Estimates, from a fitted model

Columns: ML-estimated room-temperature thermal conductivity [W/(m K)]; ML-estimated melting point [K]; ML-estimated formation energy [eV/atom]; ML-estimated bulk modulus [gigapascals]
As4 Hf3 Si3 is 13.0, 1776, -0.77, 129
As3 Fe1 is 6.1, 1186, -0.21, 116
CeFe4O12 is 4.67, 1204, -1.65, 104
SnBiS3PbF is 0.59, 988, -0.86, 40.5
LiY0.9Er0.1F4 is 4.74, 1092, -4.06, 81
Dy3 La1 P4 is 2.45, 2494, -1.72, 93
YMnSb is 2.86, 1673, -0.77, 65
Te5P2 is 1.67, 587, 0.08, 16.9